| formula | space group | method | result |
|---|---|---|---|
| Ti2NiGe | P63/mmc | ML-r2SCAN meta-GGA | shear elastic modulus 67 GPa |
| C17H12N2O4 | P-1, no. 2 | ML-HSE06 hybrid DFT | ε_∞ 3.14 |